Rough figures, taken from calculations and perturbed at random

Q: What does approximate HSE06 give for W occupying one Hf site paired with Y occupying one Zr site at nearest-neighbour distance in Hf0.5Zr0.5O2 in hafnia's polar orthorhombic form, with Hf and Zr in alternate (001) planes?
A: The binding energy of the pair in charge state 0 is 0.45 eV.